At the ML-r2SCAN+rVV10 with HSE06 band edges level, R-3m B13C2(01-12) on I-4 ZnIn2Se4(100) (remark: this method failed a lab check) shows an electron barrier of 0.73 eV.
According to ML-r2SCAN+rVV10, KSmMn$_{2}$O$_{6}$ (Pmc2$_{1}$) has a bulk modulus of 192 GPa.
According to ML-r²SCAN, the LaPt/amorphous HfO$_{2}$ interface, with 7 O/nm² at the interface (remark: a learned potential made the glass; this method failed a lab check) has an effective work function of 3.81 eV.
At the ML-HSE06 on a learned potential's paths level, vacancy-mediated Se self-diffusion in AgGeSbSe$_{3}$ (P3$_{1}$) (ion charge: -2, path: the easiest) shows a migration barrier of 0.65 eV.
According to ML-r²SCAN, a dilute Pt solute in Pd (Fm-3m) has a heat of solution from its element of -0.10 eV.
According to ML-r²SCAN, a (101)-oriented surface of MgAl$_{2}$O$_{4}$ (Imma) has an ionization potential of 4.97 eV.
According to ML-r²SCAN, amorphous Si53Ni47 oxynitride with 10% N (remark: a learned potential made the glass) has a static dielectric constant of 7.01.
At the ML-r2SCAN+rVV10 level, glassy SiHfOxNy (Si:Hf = 85:15, O:N = 89:11) (remark: a learned potential made the glass) shows a density of 3.26 g/cm³.
According to ML-r2SCAN+D3, S$_{0.35}$As$_{0.27}$Sb$_{0.25}$Ga$_{0.13}$ glass (remark: a learned potential made the glass) has an estimated gap without tail states of 1.35 eV.
At the ML-DD-RSH-CAM level, Si at the Ga position in ordered Ga$_{0.75}$Al$_{0.25}$Sb (P$\bar{4}$3m) (remark: further charges may be stable) shows a transition level above valence band (+1/0) of 1.11 eV.
According to an ML model of a dielectric-dependent hybrid + spin-orbit coupling, SrZrO3/KSbO3 on BiInO3(001) (remark: this method failed a lab check) has an electron barrier from the first layer into the second of -4.04 eV.
According to ML-r2SCAN with HSE06's shift, amorphous Sn7Se93 (remark: a learned potential made the glass; this method failed a lab check) has an estimated Tauc gap of 1.38 eV.